These calculated values have been blurred a little, so none is exact

Within approximate HSE06, the C_O-Y_Hf pair in monoclinic HfO2 is found to have a position of the 0/-2 level above the VBM of 3.95 eV.
Within approximate HSE06, C occupying one Si site and O at an interstitial site on neighbouring sites in 4H-SiC [P63mc] (remark: C_Si–O_i(+3) can rearrange into a lower defect; the host may rearrange around C_Si–O_i(+3); C_Si–O_i can rearrange into a lower defect) is found to have a binding energy (positive if they attract) (C_Si(0) + O_i(+1) + 2 h⁺ → C_Si–O_i(+3)) of 2.1 eV.
A vacancy on the gallium site beside an aluminum atom occupying a gallium site in alpha-GaN was studied in approximate HSE06, where its charge transition level (+1/0) below the conduction band minimum equals 2.09 eV.
Within approximate HSE06, the Ti_Ga substitutional defect with O at an interstitial site as its nearest neighbour in β-Ga2O3 is found to have a pair binding energy at total charge -1 of 2.68 eV.
The first-neighbour pair formed by a single Zn atom replacing Si and interstitial Si in diamond cubic Si was studied in approximate HSE06 (remark: Zn_Si–Si_i(+1) has rearranged away from the named sites), where its fixed-charge binding energy (q = +1) equals 3.8 eV.